Calculated results with some random noise added

HfO2 in Pca21, V_Hf vacancy beside zirconium substituting for hafnium by approximate HSE06 (remark: Zr_Hf–v_Hf(-4) may not be converged; Zr_Hf–v_Hf can rearrange into a lower defect; v_Hf(-4) may not be converged; v_Hf can rearrange into a lower defect) -> binding energy associated with Zr_Hf(0) + v_Hf(-4) → Zr_Hf–v_Hf(-4) 0.32 eV